At the ML-r²SCAN+rVV10 with HSE06 band edges level, a P42/mnm SnO2(110)/P42/mnm SnO2(100) junction, fit 2 shows a valence offset (film less substrate) of 0.02 eV. According to ML-r²SCAN+rVV10, Pna21 CdP2(100) on Fdd2 Au2O3(100) (remark: this method failed a lab check) has a work of separation of 2.38 J/m². At the ML-r2SCAN level, SrCaAlTaO6 in R3 shows a static dielectric constant of 24.7. According to ML-r2SCAN, CaMg2In2 in R3 has a shear modulus of 19.0 GPa. At the ML-HSE06 level, an oxygen atom occupying a phosphorus lattice site in Ga4SbP3 in P63mc (remark: further charges may be stable) shows a transition level above valence band (0/-1) of 0.61 eV. At the ML-HSE06+SOC level, a GaAs/In0.0625Al0.3125Ga0.625As0.5P0.5 heterostructure grown on InP(001) (remark: this method failed a lab check) shows a hole barrier from the first layer into the second of 0.29 eV. According to ML-r2SCAN, a Ca2SnGeN4(120) slab in Pmn21 (from the bulk band edges) has an ionization energy of 3.68 eV. At the ML-r2SCAN level, a LaVN(114) slab in I-4m2 shows a surface energy of 1.15 J/m². At the ML-r2SCAN level, a Li2Er4Ag4S9(001) slab in P-1 (remark: 4f levels left out) shows an ionization energy of 5.33 eV. At the ML-r²SCAN with HSE06 band edges level, Ru deposited on 4H-SiC(000-1) (remark: this method failed a lab check) shows an electron barrier of 1.24 eV. At the ML-HSE06 level, the (001) surface of AgZn2AlSe4 in I-42m (from the bulk band edges) shows an ionization energy of 6.06 eV. At the ML-HSE06 level, AcCrO4 in I41/amd shows an estimated band gap of 2.01 eV. At the ML-r2SCAN level, Cs5K4Rb6Ga5P10 in C2/c shows an electronic permittivity by r2SCAN of 5.30. According to ML-r²SCAN+rVV10 with HSE06 band edges, the In(101)/thortveitite-structured Sc2Si2O7(110) interface has an electron barrier of 1.63 eV. According to ML-r2SCAN, melt-quenched amorphous Si86O6H8 (2.334 g/cm3) (remark: a learned potential made the glass) has a static dielectric constant of 15.4. At the ML-r²SCAN+rVV10 level, Cs6Po3Br6Cl8F4 in R-3m shows a hole mass of 2.93 m_e. At the ML-r2SCAN level, Li in Ag at 750 K shows a free energy of segregation to grain boundaries of -0.09 eV. According to ML-r²SCAN+rVV10 with HSE06 band edges, Fm-3m PbSe(100) covered by R-3m Sb(0001) (remark: this method failed a lab check) has an electron barrier of -0.06 eV. According to ML-r²SCAN+rVV10, BiNi2Te2 in P63/mmc has an estimated band gap of 0.00 eV. According to ML-r²SCAN+rVV10 with HSE06 band edges, the Al(111)–ML SnSe2 interface (remark: this method failed a lab check) has an electron barrier of 0.43 eV. At the ML-r²SCAN+rVV10 with HSE06 band edges level, the Al(001)/rock salt-structured BaO(001) interface shows an electron barrier of 0.49 eV. According to ML-r2SCAN, La2Pd4RuGe3 in P-4m2 has a formation energy of -0.72 eV per atom. At the ML-HSEsol level, RbIn4Ag2Ge2Se4 in P-6m2 shows an estimated band gap of 0.00 eV. At the ML-r2SCAN level, CoGa3 deposited on CdS(000-1) shows an interface energy of 0.51 J/m².